Output of a DFT surrogate.

Compound, Theory, Remark, Result
Rh3Te2/ZnTe (110) Schottky junction, ML-r²SCAN, -, interfacial energy per unit area (γ_int) 0.62 J m-2
"interface of InGaAs (In fraction 0.5625) with AlGaAs (Al fraction 0.25), coherently strained to (001)-oriented In0.6875Al0.3125P", ML-HSE06 with spin–orbit coupling, this method failed a lab check, conduction band offset (Al0.25Ga0.75As relative to In0.5625Ga0.4375As) 0.52 eV